Output of a DFT surrogate for known or invented materials (not first-principles results).

When Al24O41V2 (space group #150) is calculated with ML-r²SCAN (remark: without LO-TO splitting), the highest zone-center phonon is 908 cm⁻¹. When a film of a-Pr0.6Sm0.4O1.5 on 4H-SiC is calculated with ML-r2SCAN with hybrid band edges (remark: a learned potential made the glass; this method failed a lab check; 4f levels left out), the electron barrier is -0.25 eV. When a film of a-Zn0.9Zr0.1O1.1 on GaN is calculated with ML-r2SCAN with hybrid band edges (remark: a learned potential made the glass; this method failed a lab check), the electron barrier is -0.43 eV. We ran ML-r2SCAN+rVV10 on amorphous B51Si29Sc20 oxynitride with 43% N (remark: a learned potential made the glass) and found that its Young's modulus is 99 GPa. We ran ML-r2SCAN with HSE06 band edges on Ti2Ga3 on In2AsP(001) (remark: this method failed a lab check) and found that its electron barrier is -0.07 eV. We ran ML-GGA-PBEsol on S2Y3 (space group #166) and found that its formation energy is -1.71 eV per atom. When Al24Fe7N32Ru (space group #1) is calculated with ML-r²SCAN, the predicted band gap is 0.46 eV. When HfVZn2(10-11) surface (space group #166) is calculated with ML-r²SCAN, the surface energy is 1.89 J/m². We ran ML-r²SCAN on a neutral missing Rh atom (v_Rh) in Ga2Hg14Na2Rh (space group #3) (Rh-rich limit) and found that its formation energy is 0.68 eV. We ran ML-r2SCAN+rVV10 on a neutral Bi vacancy in KLiBi (space group P-62m) (Bi-rich) and found that its formation energy is 1.16 eV. We ran ML-r²SCAN on a neutral missing Sr atom (v_Sr) in Fe3IrOs3Si5Sr2 (space group #115) (Sr-rich limit) and found that its formation energy is 3.57 eV. When MgO32Te8Zn7(010) surface (space group #5) is calculated with ML-r²SCAN, the surface energy is 0.76 J/m². When Y2Pd6P (space group P-3m1) is calculated with ML-r²SCAN, the phonon-limited resistivity at 300 K is 26.1 μΩ cm. We ran ML-r2SCAN with HSE06 band edges on ZrGe on 4H-SiC(0001) (remark: this method failed a lab check) and found that its electron barrier is 1.20 eV. We ran ML-r²SCAN on phosphorus in copper at 750 K and found that its free energy of segregation to grain boundaries is -0.84 eV. When glassy Ga33.53Sn2.7W1.54In0.77O61.46 is calculated with ML-r2SCAN+rVV10 (remark: a learned potential made the glass), the density is 5.52 g/cm³. We ran ML-r2SCAN on a learned potential's paths on vacancy-mediated O self-diffusion in Ca7O48PbPt24 (space group #65) (path: the easiest) and found that its migration barrier is 1.99 eV. We ran ML-HSE on a Zn self-interstitial (Zn_i) in zinc sulfide (space group #186) (remark: further charges may be stable) and found that its transition level above valence band (0/-1) is 3.23 eV. When a F-on-O substitution (F_O) in O25Ta9V (space group #82) is calculated with ML-HSE (remark: further charges may be stable), the transition level above valence band (+1/0) is 3.05 eV. We ran ML-r²SCAN on Mg7Mn8Si(101) surface (space group #139) and found that its surface energy is 1.17 J/m². We ran ML-r²SCAN on Ba3Ca3Cu11In3 (space group #225) and found that its formation energy is -0.13 eV per atom. When the K0.5Na0.5Nb0.5Sb0.5O3/SrSnO3 interface, (001) orientation, at the in-plane lattice constant of KTaO3 is calculated with an ML model of a dielectric-dependent hybrid + spin-orbit coupling (remark: this method failed a lab check), the hole barrier from the first layer into the second is 0.28 eV. We ran ML-r²SCAN on a single Mg ↔ W site swap in magnesium tungstate (space group #13) (charge: 0) and found that its energy to exchange two nearby atoms is 4.51 eV. When glassy Si21.3Sr11.4B5.3O62 is calculated with ML-r2SCAN with HSE06's shift (remark: a learned potential made the glass; this method failed a lab check), the predicted Tauc gap is 6.42 eV.